Properties predicted by machine learning for materials that may not exist (not calculations):

Ba2SrCaTi2S8 (P21/m) was studied in ML-DD-RSH-CAM with spin-orbit coupling, where its estimated energy gap equals 3.53 eV.
Within ML-HSE06, MgCrO$_{4}$ (#12) is found to have an estimated energy gap of 3.93 eV.
Within ML-HSEsol, Cs2CO3 (Pnma) is found to have an estimated energy gap of 5.18 eV.
NaBe$_{2}$NH$_{2}$ (#63) was studied in ML-HSE06, where its estimated energy gap equals 4.18 eV.
Ca6Sn2NH (Fm-3m) was studied in ML-HSE06, where its estimated energy gap equals 0.62 eV.
Within ML-HSE06, Cs3Sn2Au5F18 (P4) is found to have an estimated energy gap of 1.05 eV.
SmTlTeS (R-3m) was studied in ML-GW (G0W0 from r²SCAN) (remark: 4f levels left out), where its estimated energy gap equals 1.98 eV.
SnSiTe$_{2}$ (#6) was studied in ML-DD-r²SCANH with spin-orbit coupling, where its estimated energy gap equals 0.22 eV.
Ba$_{5}$In$_{2}$Se$_{8}$ (#63) was studied in ML-HSE06, where its estimated energy gap equals 2.58 eV.
Cs$_{3}$AmSb$_{2}$O$_{6}$ (#164) was studied in ML-HSE06, where its estimated energy gap equals 2.54 eV.
Within ML-PBE0, Ti$_{7}$Mo(P$_{2}$O$_{7}$)$_{8}$ (#2) is found to have an estimated energy gap of 2.60 eV.
Within ML-HSE06, Ca$_{3}$Zn$_{4}$Al$_{7}$ (#12) is found to have an estimated energy gap of 0.00 eV.
Tl$_{2}$ZnCu$_{3}$Ag$_{4}$B$_{2}$O$_{10}$ (#59) was studied in ML-HSE06, where its estimated energy gap equals 1.92 eV.
Within ML-HSE06, C$_{10}$H$_{13}$Cl$_{3}$O$_{3}$ (#4) is found to have an estimated energy gap of 5.36 eV.
Rb$_{2}$CeYSc$_{2}$Se$_{7}$ (#10) was studied in ML-HSE06+D3, where its estimated energy gap equals 2.38 eV.
SrPbCu$_{16}$Be$_{7}$Si$_{7}$S$_{32}$ (#111) was studied in ML-HSEsol, where its estimated energy gap equals 1.51 eV.